Neural-network predictions (not first-principles results)

Task: estimate the ML-DFT (PBEsol) result for orthorhombic La12VNi5Rh3 (Cmmm).
Answer: predicted bandgap 0.0 eV

Q: What does ML-r2SCAN meta-GGA give for C in Ni at 550 K?
A: The GB segregation free energy is -0.8 eV.

Q: What does ML-HSE06 on a learned potential's paths give for Se vacancy hopping in cubic Ba2ZnUSe6 (Fm-3m) (ion charge: -2, path: the easiest)?
A: The migration barrier is 0.5 eV.

Task: estimate the ML-r2SCAN+rVV10 with HSE06 band edges result for O substituting for S (O_S) in hexagonal bismuth trisulfide (P63mc) (in the growth that favours it most) (remark: further charges may be stable).
Answer: ΔHf (EF = E_VBM + Eg/2) 0.6 eV

Q: What does ML-r2SCAN and r2SCAN+rVV10 give for hexagonal Rb9Ag3Bi4 (P-62m)?
A: The ε∞ is 6.8.

Task: estimate the ML-r2SCAN with HSE06 band edges result for a VB contact to Si(111), with P segregation (remark: this method failed a lab check).
Answer: Ec − EF at the interface 0.5 eV

Q: What does ML-r2SCAN meta-GGA give for a neutral O vacancy in SrSc2O2 (P21) (O-rich)?
A: The defect formation energy is 6.8 eV.

Q: What does ML-r2SCAN meta-GGA give for tetragonal Nd3ZnSb3Rh3W2O8 (P4/nmm)?
A: The formation enthalpy is -2.0 eV/atom.